According to an ML model of a learned potential, non-crystalline Ge₆Se₄₆Si₁₅Te₃₃ has a mass per unit volume of 4.2 g/cm³.
According to an ML model of a learned potential, amorphous Si74Lu23Ti3 oxynitride with 38% N has a mass per unit volume of 3.6 g/cm³.